# Machine-learning estimates for materials that may not exist (not first-principles results)

ML-r2SCAN gives Gd4Lu2Ru6O21 (P1) (at 300 K) a median free path ℓ of the phonons that carry heat of 53 nm.

ML-r2SCAN gives cubic BaLa2O4 (Fd-3m) (at a temperature of 300 K) a median free path ℓ of the phonons that carry heat of 86 nm.

ML-r2SCAN gives orthorhombic Cd3SeS2 (Cmc2_1) (at a temperature of 300 K) a median free path ℓ of the phonons that carry heat of 150 nm.

ML-r2SCAN predicts that cubic CaCdSb2O7 (Fd-3m) (at a temperature of 300 K) has a median free path ℓ of the phonons that carry heat of 41 nm.

ML-r²SCAN+rVV10 gives AgPaVS4 (Imma) (at 300 K) a median free path ℓ of the phonons that carry heat of 51 nm.

ML-r2SCAN gives monoclinic Y11AgTa4O28 (P2) (at a temperature of 300 K) a median free path ℓ of the phonons that carry heat of 30.6 nm.

ML-r2SCAN predicts that tetragonal CuCa2AlSe4 (I-42m) (at a temperature of 300 K) has a median free path ℓ of the phonons that carry heat of 5.2 nm.

ML-r2SCAN gives rhombohedral La2RuH6 (R-3) (at a temperature of 300 K) a median free path ℓ of the phonons that carry heat of 55 nm.

ML-r²SCAN+U gives tetragonal CsLiGdPuF12 (I-4) (at a temperature of 300 K) a median free path ℓ of the phonons that carry heat of 6.8 nm.

ML-r2SCAN predicts that tetragonal Pr2Ge2O7 (P4_12_12) (at a temperature of 300 K) has a median free path ℓ of the phonons that carry heat of 38 nm.

ML-r²SCAN+rVV10 predicts that tetragonal Al2TeO4 (I4/m) (at a temperature of 300 K) has a median free path ℓ of the phonons that carry heat of 101 nm.

ML-r²SCAN+rVV10 gives trigonal BaInSb (P3m1) (at a temperature of 300 K) a median free path ℓ of the phonons that carry heat of 24.5 nm.